{"compound": "bilayer VPS3", "method": "ML-r2SCAN+rVV10", "remark": "this method failed a lab check", "work of separation [J m⁻²]": 0.264}
{"compound": "stack of two AgCN2H3 monolayers", "method": "ML-r2SCAN+rVV10", "remark": "this method failed a lab check", "work of separation [J m⁻²]": 0.357}